Machine-learning estimates, not calculations

Within ML-r²SCAN+rVV10, the rhombohedral PtCoO2(0001)/rhombohedral YOF(01-12) interface (remark: this method failed a lab check: work of separation) is found to have a work of separation of 2 J m⁻².
Cu3Au(111) on MoC(10−11) (tungsten carbide structure) was studied in ML-r²SCAN+rVV10 (remark: this method has passed no lab check, and failed one on pairs that react), where its work of separation equals 3 J m⁻².
Within ML-r²SCAN+rVV10, the cubic CsCl(100)/tetragonal CuAlTe2(001) interface is found to have a work of separation of 0.9 J m⁻².
Within ML-r²SCAN+rVV10, Cmc21 MoP2(111) on P63/mmc Ti(10-10) is found to have a work of separation of 4.4 J m⁻².
Within ML-r²SCAN+rVV10, the cubic Mo3Si(100)/rhombohedral Bi2Se3(0001) interface (remark: this method failed a lab check: work of separation) is found to have a work of separation of 2.3 J m⁻².
Pm-3m YPt3(111) on P-3m1 Co2AlSi2(0001) was studied in ML-r²SCAN+rVV10, where its work of separation equals 3.3 J m⁻².
Within ML-r²SCAN+rVV10, the cubic YNi2(111)/hexagonal Zr(0001) interface is found to have a work of separation of 3.3 J m⁻².
Within ML-r²SCAN+rVV10, the Zn(0001)/V-terminated 211 MAX-structured V2AlC(0001) interface (remark: this method has passed no lab check, and failed one on pairs that react) is found to have a work of separation of 3.3 J m⁻².
Within ML-r²SCAN+rVV10, the cubic LaPt2(111)/cubic Rb2O(111) interface (remark: this method failed a lab check: work of separation) is found to have a work of separation of 1.4 J m⁻².
the rhombohedral LaCuO3(01-12)/trigonal TiTe2(0001) interface was studied in ML-r²SCAN+rVV10, where its work of separation equals 0.6 J m⁻².
Within ML-r²SCAN+rVV10, the orthorhombic PtGe(001)/cubic Ra(100) interface is found to have a work of separation of 1.8 J m⁻².
the tetragonal CuAl2(211)/tetragonal ZnSnSb2(110) interface was studied in ML-r²SCAN+rVV10 (remark: this method failed a lab check: work of separation), where its work of separation equals 1.2 J m⁻².
Within ML-r²SCAN+rVV10, I4/mcm Pt3Ge(112) on Fm-3m NbN(100) is found to have a work of separation of 2.5 J m⁻².
Im-3m Ir3Ge7(110) on Fd-3m C(110) was studied in ML-r²SCAN+rVV10 (remark: this method failed a lab check: work of separation), where its work of separation equals 3.2 J m⁻².
I4/mmm Mn2Au(001) on I4/mmm Tb2O2Te(101) was studied in ML-r²SCAN+rVV10 (remark: this method failed a lab check: work of separation), where its work of separation equals 1.7 J m⁻².
the hexagonal LaGa2(0001)/orthorhombic OsP2(010) interface was studied in ML-r²SCAN+rVV10 (remark: this method failed a lab check: work of separation), where its work of separation equals 2.6 J m⁻².
Within ML-r²SCAN+rVV10, Pm-3m ScPt3(100) on Pm-3m TbZn(110) is found to have a work of separation of 4.1 J m⁻².
Within ML-r²SCAN+rVV10, Fm-3m Al(111) on P21/c Pd7Se2(001) is found to have a work of separation of 3.3 J m⁻².
Within ML-r²SCAN+rVV10, the trigonal Ti2O(10-10)/orthorhombic TiGe2(111) interface is found to have a work of separation of 3.7 J m⁻².
Fm-3m HoS(100) on Fm-3m NbC(100) was studied in ML-r²SCAN+rVV10, where its work of separation equals 1.5 J m⁻².
Within ML-r²SCAN+rVV10, the orthorhombic ZrGe(001)/cubic Ir(110) interface is found to have a work of separation of 4.2 J m⁻².
Within ML-r²SCAN+rVV10, the hexagonal Ru7B3(11-20)/cubic ZrW2(110) interface is found to have a work of separation of 6.4 J m⁻².
Within ML-r²SCAN+rVV10, Pm-3m HoHg(111) on Fm-3m LaN(100) (remark: this method failed a lab check: work of separation) is found to have a work of separation of 1.6 J m⁻².
the Ag(001)/In2O3(110) (bixbyite type) interface was studied in ML-r²SCAN+rVV10 (remark: this method failed a lab check: a work of adhesion's change between two substrates), where its work of separation equals 1.3 J m⁻².
the cubic YIr2(111)/rhombohedral GaF3(0001) interface was studied in ML-r²SCAN+rVV10 (remark: this method failed a lab check: work of separation), where its work of separation equals 3 J m⁻².
Within ML-r²SCAN+rVV10, Pmn21 WTe2(001) on C2/c BiVO4(110) (remark: this method failed a lab check: work of separation) is found to have a work of separation of 0.3 J m⁻².
Within ML-r²SCAN+rVV10, the monoclinic Ta2O5(100)/trigonal SrSb2O6(10-11) interface is found to have a work of separation of 1.3 J m⁻².
Within ML-r²SCAN+rVV10, I41/a SrMoO4(101) on I4/mmm Ca4As2O(101) is found to have a work of separation of 0.8 J m⁻².
the cubic YB12(110)/cubic MgIn2S4(100) interface was studied in ML-r²SCAN+rVV10 (remark: this method failed a lab check: work of separation), where its work of separation equals 1.7 J m⁻².
the Nb(110)/zircon-structured YPO4(100) interface was studied in ML-r²SCAN+rVV10 (remark: this method failed a lab check: a work of adhesion's change between two substrates), where its work of separation equals 1.2 J m⁻².
the rhombohedral Ni3Se2(10-11)/cubic GaN(110) interface was studied in ML-r²SCAN+rVV10 (remark: this method failed a lab check: work of separation), where its work of separation equals 0.9 J m⁻².
the cubic VN(100)/tetragonal BiOBr(001) interface was studied in ML-r²SCAN+rVV10 (remark: this method failed a lab check: work of separation), where its work of separation equals 0.5 J m⁻².